Estimates, from a fitted model

Table. ML-estimated shear modulus μ [GPa].
Ta0.75Sc0.25C0.98 | 214
Zr4AlN3 | 110
Ca3HfN7 | 48.5
KLuMnO4 | 63
CdSnN2 (I-42d) | 52
ScH3 | 59
Fe2H6O12Te3 | 24.6
Ti2BS | 110